Crystal & Space group & System & Functional & Surface energy [J/m2] \\
\hline
LaCu2 & P6/mmm & (21-31) surface & ML-r2SCAN & 1.08 \\
cubic double perovskite Sr$_2$MgWO$_6$(210) slab & - & - & ML-r²SCAN+rVV10 & 1.56 \\
triclinic Ti$_{24}$CoCu$_3$HN$_3$(111) slab & P1 & - & ML-r²SCAN+rVV10 & 2.33 \\
rhombohedral BaLa$_7$GaAl$_7$O$_{24}$(2$\bar{1}$$\bar{1}$3) slab & R3 & - & ML-r2SCAN & 1.46 \\